Formula & Symmetry & System & Method & Remark & Result \\
\hline
V₂Mo₂O₁₁ & #12 & T = 300 K & ML-r2SCAN & - & isotopically pure lattice thermal conductivity 4.5 W/(m K) \\
Rb2GeTe3 & P-1 & - & ML-HSE06 & - & predicted band gap 1.60 eV \\
interface between crystalline AlMo and HfO₂ & - & - & ML-r2SCAN & a learned potential made the glass; this method failed a lab check & effective work function 3.74 eV \\
GaSb/In₀.₅Al₀.₅As₀.₃₁₂₅Sb₀.₆₈₇₅ heterojunction, (110) orientation, at the in-plane lattice constant of MgS₀.₅Te₀.₅ & - & - & ML-HSE06 + SOC & this method failed a lab check & electron barrier from the first layer into the second 0.01 eV \\
InP with a Ta₀.₇Mg₀.₃O₂.₀₅ overlayer & - & - & ML-r2SCAN with hybrid band edges & a learned potential made the glass; this method failed a lab check & electron barrier 2.20 eV \\
MgI₂(0001) (P3̄m1)/Li₃NbO₄(100) (I4̄3m) & - & - & ML-r2SCAN+rVV10 & this method failed a lab check & work of separation 0.25 J/m² \\
MgNiP₂O₇ & #2 & - & ML-r2SCAN+U & without LO-TO splitting & highest zone-center phonon frequency 1204 cm⁻¹ \\
In₂Ag₁₅Sn₂Se₆I₉ & #140 & (112) surface plane & ML-r2SCAN+rVV10 & - & surface energy 0.31 J/m² \\
KCuRh₂Se₄ & #63 & - & ML-r2SCAN & - & bulk modulus 68 GPa \\
Na3AuGa3 & C2/m & - & ML-r2SCAN & - & predicted band gap 0.00 eV \\
K2SnS3 & P-1 & (-111) surface & ML-r2SCAN+rVV10 & - & ionization potential 5.18 eV \\
Zn₀.₅₆₂₅Cd₀.₄₃₇₅Se₀.₃₇₅Te₀.₆₂₅/In₀.₆₈₇₅Ga₀.₃₁₂₅As₀.₃₇₅Sb₀.₆₂₅ heterojunction, (001) orientation, at the in-plane lattice constant of GaAs & - & - & ML-HSE06 + SOC & this method failed a lab check & electron barrier from the first layer into the second -0.43 eV \\